| formula | space group | theory | estimated band gap [eV] |
|---|---|---|---|
| Ba4RuSe3 | Cmmm | ML-HSE | 0.52 |